Estimates, from a fitted model

# ML-estimated atomic volume [Å³]; ML-estimated ΔH_f [eV/atom]; ML-estimated highest zone-center phonon frequency [cm⁻¹]; ML-estimated bulk modulus K [gigapascals]; ML-estimated Debye θ [K]
CuGe₃H₂N₄: 12.6, -0.10, 2000, 61, 390
Os₀.₉₃Pt₀.₀₇: 14.1, 0.00, 230, 396, 450
CoAg₃H₆C₆Ga₈: 12.4, 0.02, 1800, 78, 350
CaCeFO₆Te₂: 15.3, -2.5, 790, 62, 320
H₁₆N₆Na₂O₈P₂Sr: 9.7, -1.1, 3000, 26.2, 380
As₂F₁₂Ni: 12.9, -2.2, 770, 20.4, 260
ClFMn₄O₆: 12.6, -2.0, 820, 68, 410
H₅LaNbO₇Si₂: 12.1, -2.1, 2500, 45.0, 370
CsGe₂H₂O₉SeTb: 14.5, -2.0, 1600, 48.0, 310
C₆ErN₉: 14.9, 0.01, 2500, 34.4, 320
CFFeNaO₃: 11.7, -2.0, 1500, 72, 440
GdH₈NaRe₄S₂₀ (space group P-4n2): 21, -0.50, 1400, 18.3, 200
Mg₃Na₃P₇Re₃: 19.0, -0.47, 470, 54, 280
Al₄Se₃Sm₄: 23, -1.3, 320, 68, 300
AlV3C: 12.4, -0.44, 720, 168, 520
CrO9Pb2Sr2: 15.2, -2.0, 850, 73, 280